Estimates, from a fitted model

Columns: ML-estimated refractive index n; ML-estimated atomic volume [Å³ per atom]; ML-estimated melting point [K]; ML-estimated polycrystalline Young's modulus [gigapascals]
NH4HgBr3 is 1.9 18.3 454 16
CsInF4 is 1.5 18.1 1141 49
LuNiO$_{1.2}$C$_{1.8}$ is 2.8 11.8 1706 150
Li$_{2}$Ca$_{2}$Se$_{3}$O$_{12}$ (space group P2$_{1}$3) is 1.6 12.9 1071 72
CaDy$_{2}$NiO$_{5}$ (space group Immm) is 2.0 12.5 2311 190
K$_{8}$TiS$_{2}$O$_{12}$ is 1.6 16.9 1059 44
LiTi$_{2}$BiS$_{6}$ is 3.3 20 1169 58
SrH2GaO2F3 (space group P-1) is 1.6 10.9 989 79
LiCoAs$_{2}$O$_{7}$ is 1.8 11.5 1177 110
Ba2Ga2Ag12O11 is 2.3 16.3 1193 54
Zr$_{0.8}$Y$_{0.2}$O$_{1.893}$ is 2.1 12.1 2443 220
NH$_{4}$CaF$_{3}$ is 1.4 9.3 642 43
K$_{2}$TiH$_{6}$ (space group P$\bar{3}$m1) is 1.8 12.7 876 43
Ca$_{0.31}$Sr$_{0.228}$Cu$_{0.152}$Ba$_{0.31}$F$_{2}$ is 1.5 15.1 1372 80
SmK$_{4}$IO$_{6}$ is 1.7 18.6 1297 53
ScCr(SbO3)2 is 2.2 13.3 1562 120
ordered SrTi$_{0.5}$Hf$_{0.5}$Se$_{3}$ (space group C2/m) is 3.3 25 1535 69
Ga$_{5}$BiO$_{9}$ is 2.1 11.9 1586 160
MgSb$_{2}$F$_{12}$ is 1.4 13.6 607 46
Nb$_{2}$PdO$_{6}$ is 2.5 11.8 1684 160
Ge$_{2}$Cu(NbO$_{3}$)$_{2}$ is 2.7 13.2 1303 130
Hg$_{3}$Al$_{2}$Si$_{6}$Se$_{18}$ is 2.7 26 1033 40
Nb$_{2}$O$_{13}$Se$_{3.3}$S$_{0.7}$ (space group Pc) is 2.0 14.3 923 62
KSi$_{2}$NBr$_{6}$ is 1.8 30 492 16
KNaSeO4 is 1.5 15.7 933 43
K2GdInSi4Se12 is 2.4 28 1086 31
RbSr$_{4}$Pb$_{2}$AuO$_{10}$ is 2.1 15.9 1569 110
ZnGa$_{2}$SiN$_{4}$ is 2.2 10.9 2075 290
K$_{0.95}$Na$_{0.05}$AuC$_{2}$N$_{2}$ is 1.6 22 563 21
LiRe(SeO$_{4}$)$_{2}$ (space group P321) is 2.0 13.5 720 49
PrScMn$_{3}$O$_{6}$ is 2.1 12.4 1871 150
Zn$_{6}$ScGa(BO$_{3}$)$_{6}$ is 1.8 10.0 1489 170